Compound; Space group; Theory; Remark; Result
SrCu2GeS4; #5; ML-r2SCAN; -; modulus of elasticity in shear 21 GPa
a-Al2O3–largely disordered HfPt interface; -; ML-r2SCAN; a learned potential made the glass; ideal work of separation with unrelaxed surfaces 3.8 J m⁻²
InO (indium monoxide); #225; ML-r²SCAN+rVV10; -; estimated band gap Eg 0.1 eV
Sr4Ca15Mg8Ti5; Cm; ML-r2SCAN; -; incompressibility 24 GPa